formula; space group; case; functional; formation energy before relaxation [eV]
Zn8Se7O; F-43m; neutral Se vacancy, Se-rich; ML-DFT (r2SCAN); 4.00
BaNi2P2; I4/mmm; neutral Ni vacancy, Ni-rich; ML-DFT (r2SCAN); 1.40
cubic ordered GaSb₀.₂₅As₀.₇₅; P4̄3m; neutral gallium vacancy, gallium-rich environment; ML-r2SCAN+rVV10; 3.54
tetragonal YFe₂Si₂; I4/mmm; neutral iron vacancy, iron-rich environment; ML-DFT (r2SCAN); 1.97
orthorhombic SrZrSi₂O₇; Pnma; neutral oxygen vacancy, oxygen-rich environment; ML-DFT (r2SCAN); 6.4
rhombohedral MgSn(YO₃)₂; R3̄; neutral yttrium vacancy, yttrium-rich environment; ML-DFT (r2SCAN); 15.2
tetragonal Cs₂Li₂Zn₆CdS₉; I4̄; neutral cesium vacancy, cesium-rich environment; ML-DFT (r2SCAN); 4.42
monoclinic KMn(SCN)₃; P2₁/c; neutral nitrogen vacancy, nitrogen-rich environment; ML-DFT (r2SCAN); 4.02
tetragonal Sc₅Au₃; I4/mcm; neutral scandium vacancy, scandium-rich environment; ML-DFT (r2SCAN); 2.19
monoclinic NbPtFe; C2/m; neutral niobium vacancy, niobium-rich environment; ML-DFT (r2SCAN); 2.74
monoclinic CsHf₄Cr₂S₁₁; P2₁/m; neutral cesium vacancy, cesium-rich environment; ML-r2SCAN+rVV10; 3.14
Y2Ir3Si5; Ibam; neutral Y vacancy, Y-rich; ML-DFT (r2SCAN); 4.81
SrCo4B4; P42/n; neutral Sr vacancy, Sr-rich; ML-DFT (r2SCAN); 3.16
tetragonal Mn₂AlGe₂; P4/nmm; neutral aluminum vacancy, aluminum-rich environment; ML-DFT (r2SCAN); 1.56
monoclinic ordered In₀.₁₂₅Al₀.₈₇₅N; Cm; neutral indium vacancy, indium-rich environment; ML-DFT (r2SCAN); 6.6
monoclinic Ba₃BiSnO₄; C2/m; neutral bismuth vacancy, bismuth-rich environment; ML-DFT (r2SCAN); 1.47
monoclinic RbAlS₃; Cc; neutral rubidium vacancy, rubidium-rich environment; ML-r2SCAN+rVV10; 4.43
Ta2Cr3Ga; R-3m; neutral Ga vacancy, Ga-rich; ML-DFT (r2SCAN); 3.90
hexagonal Zr₃Cu₄Au₂; P6̄2m; neutral zirconium vacancy, zirconium-rich environment; ML-DFT (r2SCAN); 2.81
tetragonal PbSnAs; P4/nmm; neutral tin vacancy, tin-rich environment; ML-r2SCAN+rVV10; 1.43
Sr6YRh(BO3)6; R-3; neutral O vacancy, O-rich; ML-DFT (r2SCAN); 5.8
Ba5(BO3)3F; Pnma; neutral Ba vacancy, Ba-rich; ML-DFT (r2SCAN); 10.0
monoclinic MnCr₃Te₈; C2/m; neutral tellurium vacancy, tellurium-rich environment; ML-DFT (r2SCAN); 1.69
cubic Sr₄MgIr; F4̄3m; neutral iridium vacancy, iridium-rich environment; ML-DFT (r2SCAN); 1.31